Approximate values: calculated results with some random noise added.

Approximate r²SCAN (VASP, relaxed) | substitutional Sb on Si site 1 (1 Ti and 4 Si neighbors) in layer 2 of the a-Ti₀.₅₀Si₀.₅₀/Si interface (sample 2) | electron injection barrier shift | about -0.20 eV
For migration of the Au_Mo–V_Mo pair in Mo, the diffusion activation energy Q expected from approximate r2SCAN meta-GGA is about 4.2 eV.
[approximate r2SCAN meta-GGA] The energy on the Ga site in the eighth atomic layer of GaAs relative to the main interface site for Fe in place of Al or Ga at the interface of AlAs on GaAs(001) (1.56×10¹⁴ per cm²) is about 0.02 eV.
If you need the energy change on moving from the main interface site to an interstitial site in the interior of Si₀.₂₅Ge₀.₇₅ for N in place of Ge or Si at the interface of Ge on Si0.25Ge0.75(001) (1.59×10¹⁴ per cm²) (remark: another sort of site lies lower; the alloy is an ordered stand-in), approximate r2SCAN meta-GGA gives about -1.22 eV.
In this work, the ε(-1/-2) − Ev for a N-on-B antisite next to a H interstitial defect in hexagonal BN (remark: the host may rearrange around N_B–H_i(-1)) at the approximate r2SCAN meta-GGA level is 3.39 eV.
For a system consisting of B on the Si site next to Sc on the Si site in 4H-CSi (P6₃mc), the approximate HSE06 hybrid DFT pair binding energy (Fermi energy at the valence band edge, energy released on pairing) is about 1.28 eV.
Applied to tungsten containing dissolved arsenic at 550 kelvin, approximate r2SCAN meta-GGA gives the grain boundary segregation energy for the lowest-energy site as -2.25 eV.
Turning to P on Ge's site next to interstitial F in diamond-cubic Ge (Fd-3m), the approximate HSE06 hybrid DFT pair binding energy (neutral defects, energy released on pairing) amounts to about 1.30 eV.
Using approximate r²SCAN+rVV10, we find that the unrelaxed W_sep for monolayer phosphorene/Re(0001) (remark: the sheet didn't stay whole) is 3.61 J m⁻².
